1. Al8As7P (F-43m): ML-r2SCAN+rVV10 Debye sound velocity v$_{D}$ 4.0 km s⁻¹
2. tetragonal Sr$_{2}$Ga$_{5}$Al$_{3}$ (P$\bar{4}$m2): ML-DFT-r2SCAN Debye sound velocity v$_{D}$ 2.9 km s⁻¹
3. RuZr6N3 (P21/m): ML-DFT-r2SCAN Debye sound velocity v$_{D}$ 3.9 km s⁻¹
4. hexagonal Al$_{5}$In$_{5}$Ga$_{4}$Ag$_{2}$ (P$\bar{6}$2m): ML-DFT-r2SCAN Debye sound velocity v$_{D}$ 1.5 km s⁻¹
5. CaBCoFeO6 (P-1): ML-r2SCAN+U Debye sound velocity v$_{D}$ 4.7 km s⁻¹
6. tetragonal SrV$_{2}$Ga$_{4}$ (I4/mmm): ML-DFT-r2SCAN Debye sound velocity v$_{D}$ 3.4 km s⁻¹
7. Nb6Al3NiW6 (Immm): ML-DFT-r2SCAN Debye sound velocity v$_{D}$ 3.3 km s⁻¹
8. trigonal NiWSiO$_{6}$ (P312): ML-r2SCAN+U Debye sound velocity v$_{D}$ 4.4 km s⁻¹
9. tetragonal Sr$_{2}$Ag$_{7}$Sn$_{2}$MoPt (P4mm): ML-DFT-r2SCAN Debye sound velocity v$_{D}$ 1.8 km s⁻¹
10. C17H14InPt3S (P-1): ML-r2SCAN+rVV10 Debye sound velocity v$_{D}$ 1.8 km s⁻¹
11. orthorhombic AuHg(ON)$_{2}$I (Cmcm): ML-r2SCAN+rVV10 Debye sound velocity v$_{D}$ 1.14 km s⁻¹
12. orthorhombic YHfB$_{4}$ (Pmmm): ML-DFT-r2SCAN Debye sound velocity v$_{D}$ 5.6 km s⁻¹
13. rhombohedral La$_{8}$As$_{4}$V$_{3}$S (R$\bar{3}$m): ML-r2SCAN+rVV10 Debye sound velocity v$_{D}$ 2.7 km s⁻¹
14. monoclinic AgCa$_{2}$F$_{7}$ (Cm): ML-DFT-r2SCAN Debye sound velocity v$_{D}$ 2.8 km s⁻¹
15. CeTi7Ge2N6 (P63/mmc): ML-DFT-r2SCAN Debye sound velocity v$_{D}$ 5.0 km s⁻¹
16. orthorhombic sulfur dichloride (Pmna): ML-DFT-r2SCAN Debye sound velocity v$_{D}$ 1.8 km s⁻¹